Estimated by a model fitted to DFT

| formula | space group | case | theory | remark | result |
|---|---|---|---|---|---|
| 4H-SiC | - | Sc_{Si}-Ag_{Si} complex | surrogate HSE06 | shallow levels aren't counted | ε(−3/−4) − Ev 2.92 eV |
| low quartz (SiO2) | - | O_{i}-Ba_{Si} complex | surrogate HSE06 | shallow levels aren't counted | ε(−2/−4) − Ev 5.68 eV |
| zircon (ZrSiO4) | - | Y_{Zr}-Mg_{Zr} complex | estimated HSE06 | shallow levels aren't counted | ε(−1/−2) − Ev 1.39 eV |
| monoclinic ordered Hf0.5Zr0.5O2 | #7 | K_{Hf}-Al_{Hf} complex, ordered alloy | ML-estimated HSE06 | shallow levels aren't counted | ε(−1/−2) − Ev 1.34 eV |